Output of a DFT surrogate for materials that may not exist (not simulated directly):

Task: estimate the ML-RPBE result for the Hf8C4ON3(10-12) surface (P-6c2).
Answer: C adsorption energy (RPBE) 1.68 eV

Task: estimate the ML-DFT (r2SCAN) result for the (01-12) surface of LaBi3O6 (R-3c) (from the bulk band edges).
Answer: VBM depth below vacuum 4.82 eV

Task: estimate the ML-DFT (r2SCAN) result for SrSO3 (Pnma).
Answer: static dielectric constant ε_0 8.6

Task: estimate the ML-r²SCAN+rVV10 with HSE06 band edges result for Fm-3m CsF(100) on P4mm BaTiO3(100).
Answer: valence-band edge of CsF above that of BaTiO3 -2.09 eV

Q: What does ML-r²SCAN+rVV10 give for FrBa2Ca2Cl13 (I4/mcm)?
A: The effective hole mass is 4.0 mₑ.

Task: estimate the ML-DFT (r2SCAN) result for amorphous Al53Co38P9 (remark: a learned potential made the glass).
Answer: E_form -0.27 eV atom⁻¹

Q: What does ML-r²SCAN+rVV10 give for a dilute Ga solute in Sn (R-3m)?
A: The impurity solution energy relative to its pure element is 0.39 eV.

Task: estimate the ML-r²SCAN+rVV10 result for Tl2PdBrCl3 (Amm2).
Answer: effective hole mass 0.73 mₑ

Q: What does ML-r²SCAN+U give for K4Ti3Co3O14 (P1)?
A: The bulk modulus is 56 GPa.

Task: estimate the ML-DFT (r2SCAN) result for Ra2Sr3O6 (I-43m).
Answer: high-frequency dielectric constant ε_∞ (r2SCAN) 3.73

Q: What does ML-r²SCAN+rVV10 give for fluorite-type NiSi2(111) with a Co(0001) overlayer (remark: this method failed a lab check)?
A: The separation work is 3.46 J/m^2.

Q: What does ML-r²SCAN+rVV10 give for TaN-terminated TaN(11−21) (ε-TaN type) with a Pt(111) overlayer (remark: this method failed a lab check)?
A: The separation work is 3.92 J/m^2.

Task: estimate the ML-r²SCAN+rVV10 with HSE06 band edges result for 1L-antimonene supported on Mg(10-10) (remark: this method failed a lab check).
Answer: Schottky barrier Φ_n 0.65 eV

Task: estimate the ML-r²SCAN+rVV10 with HSE06 band edges result for 1L-BiOCl supported on MoSi2(110) (remark: this method failed a lab check).
Answer: Schottky barrier Φ_n -0.45 eV

Q: What does ML-r²SCAN+rVV10 with HSE06 band edges give for SrF2(111) grown on MgAl2O4(110)?
A: The valence-band edge of SrF2 above that of MgAl2O4 is -2.39 eV.

Q: What does ML-r²SCAN+rVV10 give for amorphous Ge30As27Se43 (remark: a learned potential made the glass)?
A: The density (d) is 4.57 g/cm³.